Estimates, from a fitted model

ML-estimated elastic constant C11 [GPa]
F2 is 6.3
MgRu4Sb12 is 167
PSN is 76
Tb2ReO5 is 288
Nb0.4Ti0.6 is 162
Ir0.2Kr0.8 (P63/mmc, #194) is 17.3
GaP2Br9 is 15.6
Fe0.68Ni0.32 is 142